Tl₂YP₂S₇ [C2/c, no. 15], phosphorus-site vacancy, defect formation energy minimized over growth conditions by ML-r2SCAN+rVV10 with HSE06 band edges (remark: further charges may be stable) -> defect formation energy with EF halfway between the VBM and CBM 1.54 eV
Zn4Ni7AgPt3 [P4/mmm] by ML-r2SCAN meta-GGA -> plasma energy ħω_p 5.02 eV
SrO(100)/In₂O₃(110) interface by ML-r2SCAN+rVV10 with HSE06 band edges -> VBO (SrO relative to In₂O₃) 0.50 eV
SrAcY₃Se₇ [Cmm2, no. 35], neutral yttrium-site vacancy, Y-rich conditions by ML-r2SCAN meta-GGA -> E_f 7.96 eV
LuVGe [I4/mmm] by ML-r2SCAN meta-GGA -> ΔHf -0.68 eV atom⁻¹
NaKAuP [P2₁/m, no. 11] by ML-r2SCAN+rVV10 -> effective mass of holes 1.12 m₀
lanthanum aluminate (LaAlO₃) [Pm3̄m, no. 221], (210) face by ML-r2SCAN meta-GGA -> E_vac − E_VBM 5.67 eV
amorphous Hf68Ba18Ti14 oxide by ML-r2SCAN with HSE06's shift (remark: a learned potential made the glass; this method failed a lab check) -> predicted Eg (Tauc) 4.56 eV
CaVNi2O6 [Fm-3m], (111) surface by ML-r2SCAN meta-GGA -> work function Φ 5.13 eV
Cd₀.₄₃₇₅Mg₀.₅₆₂₅S₀.₉₃₇₅Se₀.₀₆₂₅/In₀.₈₁₂₅Ga₀.₁₈₇₅As₀.₇₅P₀.₂₅ heterojunction, coherently strained to (001)-oriented In₀.₃₇₅Al₀.₆₂₅As by ML-HSE06 + SOC (remark: this method failed a lab check) -> CBO (In₀.₈₁₂₅Ga₀.₁₈₇₅As₀.₇₅P₀.₂₅ relative to Cd₀.₄₃₇₅Mg₀.₅₆₂₅S₀.₉₃₇₅Se₀.₀₆₂₅) -0.60 eV
GaRuO₄ [Pbcn, no. 60] by ML-HSE06 hybrid DFT -> high-frequency dielectric constant 8.00
ZnFe₅O₉ [P2₁/c, no. 14] by ML-r2SCAN+U and HSE06 -> high-frequency dielectric constant 6.84
AlAsSb (87.5% Sb)/InAsP (18.75% P) heterojunction, coherently strained to (001)-oriented InP by ML-HSE06 + SOC (remark: this method failed a lab check) -> CBO (InAs₀.₈₁₂₅P₀.₁₈₇₅ relative to AlAs₀.₁₂₅Sb₀.₈₇₅) -0.98 eV
CeIrSn₅ [P4/mmm, no. 123], neutral tin-site vacancy, Sn-rich conditions by ML-r2SCAN meta-GGA -> E_f 0.69 eV
scandium iodate (Sc(IO₃)₃) [P6₃, no. 173] by ML-r2SCAN meta-GGA -> high-frequency dielectric constant 3.71
amorphous Si-Sc-O-N (cation ratio Si:Sc = 93:7, N/(N+O) = 0.05) by an ML model of a learned potential -> mass density 2.31 g/cm³